Properties predicted by machine learning for real and hypothetical materials:

Formula, Space group, Theory, Mean atomic volume [Å^3/atom]
Zn3MoO6, P21/c, ML-HSE06, 10.9